crystal & functional & remark & n-SBH [eV] \\
\hline
Fm-3m Co(110) deposited on Ia-3d Y$_3$Al$_5$O$_{12}$(110) & ML-r2SCAN+rVV10 with HSE06 band edges & this method failed a lab check & 2.23 \\
P4/mbm Hf$_3$Ge$_2$(110) deposited on Pa-3 RuS$_2$(100) & ML-r2SCAN+rVV10 with HSE06 band edges & this method failed a lab check & 0.16 \\
P6/mmm LaCu2(10-11) on Fm-3m MgS(100) & ML-r2SCAN+rVV10 with HSE06 band edges & this method failed a lab check & 0.88 \\
Pnma CoB(001) deposited on P4/nmm Ba$_2$OTe(001) & ML-r2SCAN+rVV10 with HSE06 band edges & this method failed a lab check & 0.66 \\
P63/mmc Ta2AlC(0001) on P-4m2 AlInP2(001) [zincblende (100)] & ML-r2SCAN+rVV10 with HSE06 band edges & this method failed a lab check & 0.99 \\
Pm-3m TaIr$_3$(110) deposited on F-43m GaAs(110) & ML-r2SCAN+rVV10 with HSE06 band edges & this method failed a lab check & 0.69 \\
P6$_3$/mmc AuSn(0001) deposited on P6$_3$mc CdSe(10-10) & ML-r2SCAN+rVV10 with HSE06 band edges & this method failed a lab check & 0.23 \\
Fm-3m Au(111) deposited on R-3 KBiO$_3$(0001) & ML-r2SCAN+rVV10 with HSE06 band edges & this method failed a lab check & 0.88 \\
R-3m SrSn$_2$As$_2$(0001) deposited on P-3m1 La$_2$O$_2$S(0001) & ML-r2SCAN+rVV10 with HSE06 band edges & this method failed a lab check & 1.96 \\
Pmn21 WTe2(001) on P4/nmm CaHCl(001) & ML-r2SCAN+rVV10 with HSE06 band edges & this method failed a lab check & 2.48 \\
P6$_3$/mmc Mg(10-11) deposited on P-3m1 CaMg$_2$As$_2$(10-11) & ML-r2SCAN+rVV10 with HSE06 band edges & this method failed a lab check & 0.74 \\
Fm-3m Pd(110) on R-3 BiI3(01-12) & ML-r2SCAN+rVV10 with HSE06 band edges & this method failed a lab check & 0.75 \\
P63/mmc Ti2AlC(0001) on F-43m AlSb(111)A, fit 3 & ML-r2SCAN+rVV10 with HSE06 band edges & this method failed a lab check & 0.82 \\
Fm-3m Pb(110) deposited on Pn-3m SiC$_2$N$_4$(111) & ML-r2SCAN+rVV10 with HSE06 band edges & this method failed a lab check & 2.97 \\
Fm-3m ScS(100) deposited on R-3c Al$_2$O$_3$(01-12), coincidence cell 2 & ML-r2SCAN+rVV10 with HSE06 band edges & this method failed a lab check & 2.95 \\
cubic Na (110)/orthorhombic Ag2BaSnSe4 (010) interface & ML-r2SCAN+rVV10 with HSE06 band edges & this method failed a lab check & 0.21 \\
Fm-3m Pd(111) deposited on P4$_2$/nmc HfO$_2$(001) & ML-r2SCAN+rVV10 with HSE06 band edges & this method failed a lab check & 2.40 \\
Pnma Ir$_2$Si(001) deposited on Fd-3m Ge(110), coincidence cell 3 & ML-r2SCAN+rVV10 with HSE06 band edges & this method failed a lab check & 0.64 \\
Fd-3m YNi$_2$(110) deposited on F-43m ZnTe(110) & ML-r2SCAN+rVV10 with HSE06 band edges & this method failed a lab check & 1.00 \\
Pnnm PtGe$_2$(110) deposited on P2/c YTaO$_4$(010) & ML-r2SCAN+rVV10 with HSE06 band edges & this method failed a lab check & 0.95 \\
Pnma PtSi(100) on I4122 CdAs2(100) & ML-r2SCAN+rVV10 with HSE06 band edges & this method failed a lab check & 0.24 \\
P6/mmm TaB2(10-11) on P63/mmc AgCoO2(0001) & ML-r2SCAN+rVV10 with HSE06 band edges & this method failed a lab check & 1.59 \\
Pnma PtGe(001) deposited on I-42m Cu$_2$CdGeTe$_4$(110) & ML-r2SCAN+rVV10 with HSE06 band edges & this method failed a lab check & 0.22 \\
Cmcm YGe$_3$(010) deposited on P6$_3$/m PrBr$_3$(10-11) & ML-r2SCAN+rVV10 with HSE06 band edges & this method failed a lab check; 4f levels left out & 0.67 \\
P6$_3$/mmc Ru(10-11) deposited on I-42m Zr$_3$GeO$_8$(001) & ML-r2SCAN+rVV10 with HSE06 band edges & this method failed a lab check & 1.87 \\
I4/mmm In(110) deposited on Fm-3m Mg$_2$Si(111) & ML-r2SCAN+rVV10 with HSE06 band edges & this method failed a lab check & 0.09 \\
P6$_4$22 TaSi$_2$(0001) deposited on P6$_3$22 BaAl$_2$O$_4$(0001) & ML-r2SCAN+rVV10 with HSE06 band edges & this method failed a lab check & 1.46 \\
P6/mmm ScB$_2$(10-11) deposited on F-43m GaN(110) & ML-r2SCAN+rVV10 with HSE06 band edges & this method failed a lab check & 0.62 \\
Fd-3m SrPd$_2$(110) deposited on P-42m AgIn$_5$Se$_8$(001) & ML-r2SCAN+rVV10 with HSE06 band edges & this method failed a lab check & 0.28 \\
P6$_3$/mmc Ti$_2$AlN(0001) deposited on Fm-3m BaS(100) & ML-r2SCAN+rVV10 with HSE06 band edges & this method failed a lab check & 0.01 \\
Pm-3m TiTc(110) deposited on C2/m SrBi$_2$O$_4$(100) & ML-r2SCAN+rVV10 with HSE06 band edges & this method failed a lab check & 0.34 \\
P-6m2 NbN(10-12) deposited on P-43m Cu$_3$TaS$_4$(100) & ML-r2SCAN+rVV10 with HSE06 band edges & this method failed a lab check & 1.06 \\